Estimated by a model fitted to DFT

With ML-estimated HSE06, we obtain for Fe occupying one Hf site in the first coordination shell of one La atom in place of a host Hf atom in monoclinic HfO2 (space group P21/c) a binding energy (Fermi level at mid-gap) of 0.09 eV.